Estimates, from a fitted model

Columns: ML-estimated static dielectric constant; ML-estimated total thermal conductivity [W/mK]; ML-estimated atomic volume [Å^3]; ML-estimated heat of formation [eV per atom]
CaBa2SeO6, 14.1 3.01 14.0 -2.52
BiCeTe2O, 51 0.71 27 -1.56
K2ZnTiO4, 9.1 2.08 16.0 -2.48
Co2Zn3Nd3As3O5, 23.8 2.76 15.4 -1.89
Y2Tb2Sb2O11, 16.1 2.53 13.1 -3.12
PbMnTb2O6, 26.8 1.46 12.9 -2.77
O6Ti2Zr, 45.1 3.50 10.9 -3.43
Zn2TbO5, 13.5 2.86 12.2 -2.21
MgSiSnO5, 9.7 4.92 11.5 -2.72
NH4Zn2CoO3Cl2, 6.9 1.45 12.4 -1.14
Ba2Zn0.6Ca0.4Si2O7, 9.5 1.76 14.9 -3.23
P-421m BaSr2Si2O7, 10.1 1.72 15.0 -3.40
LiAl0.8Co0.2O2, 9.5 5.2 8.9 -2.78
Zr3N2O3, 20.0 7.4 12.6 -2.94
Ni0.46Zn0.54O, 14.0 9.0 9.6 -1.53
Ga2Ba5O8, 17.8 1.82 17.5 -2.81